Values estimated by a neural network for materials that may not exist (not first-principles results).

We ran ML-r²SCAN+rVV10 on CsAg2TaSe4 (P-4, #81) and found that its c-axis electron effective mass is 1.31 m_e.

We ran ML-r²SCAN on Sc2N (I41/amd, #141) and found that its largest intraband plasma frequency is 2.85 eV.